A fitted model's guesses for known or invented materials:

orthorhombic Be2GeP4Sn [P222_1, #17] by ML-HSE06 → predicted band gap 1.38 eV